Estimates, from a fitted model

ML-estimated heat of formation [eV/atom]:
Y₂.₉₄Pu₀.₀₆Fe₅O₁₂: -2.6
Nd₃Po₂Pd₃: -1.0
NaUCO: -1.5
U₂GeH₄S₁₀: -0.79